ML estimates for real and hypothetical materials (not first-principles results):

interface between NbSn2 and N-terminated diamond (001) by ML-DFT-r2SCAN => interface energy 3.3 J/m²
Be5Au on Si(111) by ML-DFT-r2SCAN => interface energy 0.8 J/m²
interface between WC and CdZnTe2 (001) by ML-DFT-r2SCAN => interface energy 2.7 J/m²
interface between TaPd2 and AlGaSb2 (110) by ML-DFT-r2SCAN => interface energy 0.2 J/m²